Estimated by a model fitted to DFT

* CaCrO4(101) with a HfGe2(010) overlayer: surrogate r2SCAN+rVV10 (remark: this method failed a lab check: work of separation) work of separation 2 J/m²
* Cmcm ZrGe2(010) on Pnnm RuP2(101): surrogate r2SCAN+rVV10 (remark: this method failed a lab check: work of separation) work of separation 3.2 J/m²
* As2Te3(100) with a LaCuOSe(101) overlayer: surrogate r2SCAN+rVV10 work of separation 0.6 J/m²
* NaLuS2(10-14) with an AlInP2(001) [zincblende (100)] overlayer: surrogate r2SCAN+rVV10 work of separation 0.9 J/m²
* ZnCl2(100) with a CoO(100) overlayer: surrogate r2SCAN+rVV10 work of separation 0.8 J/m²
* AgGaSe2(101) with a NiMnSb(110) overlayer: surrogate r2SCAN+rVV10 (remark: this method failed a lab check: work of separation) work of separation 1.1 J/m²
* hexagonal Co(10-11) with a RuB2(001) overlayer: surrogate r2SCAN+rVV10 work of separation 3.5 J/m²
* I4/mmm HfH2(112) on Pm-3n Mo3Ge(100): surrogate r2SCAN+rVV10 work of separation 4.1 J/m²
* Al(111) with a Pd2Si(11-21) overlayer: surrogate r2SCAN+rVV10 work of separation 2.7 J/m²
* P2/c ScTaO4(010) on I222 Ag2BaSnS4(001): surrogate r2SCAN+rVV10 work of separation 0.6 J/m²
* P63/mmc Re(10-10) on I4/mmm SrGa4(101): surrogate r2SCAN+rVV10 work of separation 3.4 J/m²
* Pmmn CuTe(001) on Cmc21 MoP2(010): surrogate r2SCAN+rVV10 work of separation 0.3 J/m²
* Mg(10-10) with a PtCoO2(0001) overlayer: surrogate r2SCAN+rVV10 work of separation 4.5 J/m²
* LaRh(010) with a BaNb4O6(001) overlayer: surrogate r2SCAN+rVV10 work of separation 1.5 J/m²
* I-4 Ni3P(100) on Cmcm ScSi(111): surrogate r2SCAN+rVV10 work of separation 3 J/m²
* BaMoO4(112) with an Al(111) overlayer: surrogate r2SCAN+rVV10 (remark: this method failed a lab check: work of separation) work of separation 0.6 J/m²